Machine-learning estimates, not calculations

α-quartz SiO2, complex formed by a Sr atom occupying a Si lattice site and a Cd atom occupying a Si lattice site by ML-estimated HSE06 -> E_bind (positive = bound) for Cd_Si^-1 + Sr_Si^0 ⇌ (Cd_Si-Sr_Si)^-1 1.95 eV
HfZrO4 [Pc], W on Hf's site next to interstitial Cu, an ordered alloy by ML-estimated HSE06 (remark: shallow levels aren't counted) -> transition level ε(0/-1) measured from the VBM 4.68 eV
Hf1 O2 [Pca21, no. 29], complex formed by an interstitial Fe atom and a W atom occupying a Hf lattice site by surrogate HSE06 (remark: shallow levels aren't counted) -> transition level ε(+4/+3) measured from the VBM 2.37 eV
monoclinic ZrO2 [P21/c, no. 14], complex formed by a Zn atom occupying a Zr lattice site and a Ta atom occupying a Zr lattice site by surrogate HSE06 (remark: shallow levels aren't counted) -> transition level ε(-1/-2) measured from the VBM 4.99 eV
GaP [F-43m], Ag migration by the interstitial mechanism, zinc-blende, charge +2 by ML-predicted r²SCAN -> migration barrier 0.6 eV
Ga1 N1, complex formed by an interstitial Co atom and an O atom occupying a N lattice site by surrogate HSE06 (remark: shallow levels aren't counted) -> transition level ε(+2/0) measured down from the CBM 0.24 eV
3C-SiC [F-43m, no. 216], complex formed by an interstitial H atom and a Pt atom occupying a Si lattice site by estimated HSE06 -> E_bind (positive = bound) for neutral defects 2.77 eV
C [Fd-3m], Ni migration by the interstitial mechanism, diamond-cubic, charge +1 by ML-HSE06 -> migration barrier 0.48 eV
rhombohedral LaAlO3 [R-3c], Ta on Al's site next to Ta on La's site by ML-HSE06 -> E_bind (positive = bound) for Ta_Al^0 + Ta_La^0 ⇌ (Ta_Al-Ta_La)^0 0.99 eV
WS2 [P63/mmc], Cr migration by the interstitial mechanism, bulk 2H, charge +2 by ML-r²SCAN -> migration barrier 1.09 eV
TiN [Fm-3m], He migration by the interstitial mechanism, rock-salt by surrogate r²SCAN -> migration barrier 0.82 eV
Se1 Zn1, complex formed by an Y atom occupying a Zn lattice site and a Cl atom occupying a Se lattice site by estimated HSE06 (remark: shallow levels aren't counted) -> transition level ε(+2/0) measured from the VBM 2.19 eV
theta-Al2O3, complex formed by an interstitial Na atom and a N atom occupying an O lattice site by surrogate HSE06 -> E_bind (positive = bound) for Fermi energy at the conduction band edge 0.44 eV
Mg1 O1, complex formed by a Cu atom occupying a Mg lattice site and a C atom occupying an O lattice site by surrogate HSE06 (remark: shallow levels aren't counted) -> transition level ε(-2/-3) measured from the VBM 5.06 eV
anatase TiO2, complex formed by the Ti vacancy and a P atom occupying a Ti lattice site by ML-estimated HSE06 (remark: shallow levels aren't counted) -> transition level ε(+2/+1) measured from the VBM 0.75 eV
rutile SnO2 [P42/mnm, no. 136], complex formed by an interstitial N atom and an Y atom occupying a Sn lattice site by estimated HSE06 (remark: shallow levels aren't counted) -> transition level ε(+2/+1) measured from the VBM 0.84 eV